Surrogate-model predictions

1. ScVO4(100) (I41/amd)/Ge(111) (Fd-3m): estimated r2SCAN+rVV10 work of separation (WoS) 0.84 J/m²
2. Nb5Te4(110) (I4/m)/TiO2(100) (P42/mnm): estimated r2SCAN+rVV10 (remark: this method failed a lab check: work of separation) work of separation (WoS) 0.59 J/m²
3. HfN(100) (Fm-3m)/WC(10-10) (P-6m2): estimated r2SCAN+rVV10 work of separation (WoS) 3.55 J/m²
4. ThNi2(10-10) (P6/mmm)/Mo2N(101) (I41/amd): estimated r2SCAN+rVV10 work of separation (WoS) 5.26 J/m²
5. C2/c ZnSiO3(100) on P312 SrGeTeO6(0001): estimated r2SCAN+rVV10 work of separation (WoS) 1.94 J/m²
6. MoO2(010) (P21/c)/TiH2(101) (I4/mmm): estimated r2SCAN+rVV10 work of separation (WoS) 2.74 J/m²
7. ZrO2(101) (P42/nmc)/Li2Se(111) (Fm-3m): estimated r2SCAN+rVV10 work of separation (WoS) 0.65 J/m²
8. HfO2(−111) (baddeleyite type)–NiAl(110) interface: estimated r2SCAN+rVV10 (remark: this method failed a lab check: a work of adhesion's change between two substrates) interfacial cleavage energy 1.03 J/m²
9. Bi4Si3O12(110) (I-43d)/Sr3BiN(110) (Pm-3m): estimated r2SCAN+rVV10 work of separation (WoS) 1.64 J/m²
10. C2 BaTi2O5(001) on Fddd Sc2Se3(001): estimated r2SCAN+rVV10 work of separation (WoS) 0.71 J/m²
11. YCu5(10-10) (P6/mmm)/ThN(100) (Fm-3m): estimated r2SCAN+rVV10 work of separation (WoS) 2.31 J/m²
12. P-3m1 TiSe2(0001) on Pnma ZrGe(010): estimated r2SCAN+rVV10 work of separation (WoS) 1.25 J/m²